Surrogate-model predictions

[ML-r2SCAN] Sc2O3, -4 state of Ca_Sc with a neighbouring V_Sc, bixbyite: migration barrier = 2.59 eV
[estimated HSE06] ZnTe (F-43m), Mn migration by the interstitial mechanism, zinc-blende, charge +1: activation energy for migration = 0.49 eV
[ML-HSE06] SiC, Co_int, q = +1, 4H: migration barrier = 2.26 eV
[estimated HSE06] bixbyite Y2O3, mobile interstitial Na, q = +1: energy barrier for diffusion (excluding formation) = 1.3 eV
[ML-HSE06] Al2O3 (R-3c), interstitial Ru diffusion, corundum, charge 0: migration barrier = 2.14 eV
[ML-predicted r2SCAN] monoclinic HfO2, Fe interstitial [+3]: migration barrier = 3.29 eV
[surrogate r2SCAN] BAs, Ru interstitial with charge 0, zinc-blende: migration barrier = 1.5 eV
[estimated HSE06] zinc-blende AlAs, Sn_i^0: migration barrier = 1.16 eV